Machine-learning estimates, not calculations

Calculations on Fm-3m ScAs(100) on R-3m PdCoO2(0001) with ML-r2SCAN+rVV10 yield a work of separation of 3.53 J/m2.